Machine-learning estimates for real and hypothetical materials (not calculations)

When the (0001) surface of MgZn2O3 in P63mc (from the bulk band edges) is calculated with ML-DFT (r2SCAN), the E_vac − E_VBM is 5.91 eV.